Learned estimates of DFT results for possibly hypothetical materials (not calculations):

formula	symmetry	functional	predicted band gap [eV]
barium manganese oxide Ba3MnO6	P21/c, #14	ML-HSE06 hybrid DFT	0.74
Cs2NaBi	P63/mmc	ML-DD-r2SCANH with spin-orbit coupling	0.76
cesium gold iodide Cs4AuI3	Im-3m, #229	ML-HSE06 hybrid DFT	3.82
CuO6P2	Cmmm, #65	ML-HSE06 hybrid DFT	4.13
Ba4CsS4SiTeU	P2/m, #10	ML-HSE06 hybrid DFT	0.50
NbRhCuGa	F-43m	ML-HSE06 hybrid DFT	0.36
BaGaGeN3	Pmc21, #26	ML-HSE06 hybrid DFT	2.82
Cd5BeTa24O66	P3	ML-HSE06 hybrid DFT	4.50
nickel bismuth arsenide Ni2BiAs	I-42d, #122	ML-HSE06 hybrid DFT	0.00
strontium bismuth arsenide Sr3BiAs3	P213, #198	ML-HSE06 with spin-orbit coupling	1.27
AgInLaO9Zr3	R3, #146	ML-HSE06 hybrid DFT	2.00
MnO8Se2Tl	C2/m, #12	ML-HSE06 hybrid DFT	2.89
orthorhombic GaLiS2	-	ML-DD-r2SCANH with spin-orbit coupling	5.06
Cu2HgSiTe4	I-4, #82	ML-DD-r2SCANH with spin-orbit coupling	0.76
AlCdCuMgTe4	Pc, #7	ML-HSE06 hybrid DFT	2.30
Ga2AlSe2S2	Pnnm	ML-HSE06+D3	2.68
beryllium strontium magnesium arsenide BeSrMgAs2	Cmc21, #36	ML-evGW0	1.95
actinium hydride AcH3	Fm-3m, #225	ML-HSE06 hybrid DFT	0.87
Mg2SrWO6	R3	ML-HSE06 hybrid DFT	4.84
AlBMnO5	Cmc21, #36	ML-HSE06 hybrid DFT	2.91
O16Ru4SiZr3	P-4m2, #115	ML-HSE06 hybrid DFT	1.50
olivine-type CoO4P	-	ML-DD-RSH-CAM with spin-orbit coupling	3.91
magnesium beryllium sulfide MgBe2S3	Cc, #9	ML-HSE06 hybrid DFT	4.08
B10Cl8N14Zn	P-1, #2	ML-HSE06 hybrid DFT	4.76
Al6OS3V2	Pmm2, #25	ML-HSE06 hybrid DFT	0.00
K4SnSiSe6	P1	ML-HSE06 hybrid DFT	2.87
Al2CuK3O12SnTl3	I-42d, #122	ML-HSE06 hybrid DFT	2.13
barium yttrium scandium sulfide Ba3YScS6	C2, #5	ML-HSE06 hybrid DFT	2.90
Br2C8F8Fe4	C2/c, #15	ML-HSE06 hybrid DFT	3.09
MnV2Bi2TeAs2O12	Cmmm	ML-HSE06 hybrid DFT	2.07
Cd3Ir2Na4Se12Si2	P-1, #2	ML-HSE06 hybrid DFT	2.17
Sr3Ca3Te8Mo3Pt4	Pnma	ML-HSE06 hybrid DFT	0.47